# Machine-learning estimates for possibly hypothetical materials

We ran ML-r2SCAN+rVV10 on Rh (110)/single-layer ZrNCl and found that its unrelaxed work of separation is 0.7 J/m².

We ran ML-r2SCAN+rVV10 on monolayer MoSi2N4 on WSi2(110) and found that its unrelaxed work of separation is 0.4 J/m².

When monolayer MoSSe (Se side down) on Hf(0001) is calculated with ML-r2SCAN+rVV10, the unrelaxed work of separation is 2.1 J/m².

When monolayer ZrS2 on Co(0001) is calculated with ML-r2SCAN+rVV10, the unrelaxed work of separation is 1.4 J/m².

We ran ML-r2SCAN+rVV10 on Os (10-10)/single-layer SnS<sub>2</sub> and found that its unrelaxed work of separation is 6.8 J/m².

When HfN (100)/single-layer WSi<sub>2</sub>N<sub>4</sub> is calculated with ML-r2SCAN+rVV10, the unrelaxed work of separation is 0.7 J/m².

When TaSe<sub>2</sub>/single-layer MoSe<sub>2</sub> is calculated with ML-r2SCAN+rVV10, the unrelaxed work of separation is 0.3 J/m².

We ran ML-r2SCAN+rVV10 on Sb (01-12)/single-layer SnS<sub>2</sub> and found that its unrelaxed work of separation is 0.3 J/m².

When Tl (10-10)/single-layer BiOBr is calculated with ML-r2SCAN+rVV10, the unrelaxed work of separation is 0.3 J/m².

When monolayer SnO on Zn(10-10) is calculated with ML-r2SCAN+rVV10, the unrelaxed work of separation is 0.4 J/m².

When monolayer h-BN on VSe2 is calculated with ML-r2SCAN+rVV10, the unrelaxed work of separation is 0.3 J/m².

When Tl (10-10)/single-layer MoSe<sub>2</sub> is calculated with ML-r2SCAN+rVV10, the unrelaxed work of separation is 0.4 J/m².

We ran ML-r2SCAN+rVV10 on monolayer GaS on MoSi2(110) and found that its unrelaxed work of separation is 0.6 J/m².

When AuAl<sub>2</sub> (111)/single-layer MoSi<sub>2</sub>N<sub>4</sub> is calculated with ML-r2SCAN+rVV10, the unrelaxed work of separation is 0.3 J/m².

When monolayer Bi2Te3 on Td-MoTe2 is calculated with ML-r2SCAN+rVV10, the unrelaxed work of separation is 0.3 J/m².

When NbSe<sub>2</sub>/single-layer WSi<sub>2</sub>N<sub>4</sub> is calculated with ML-r2SCAN+rVV10, the unrelaxed work of separation is 0.3 J/m².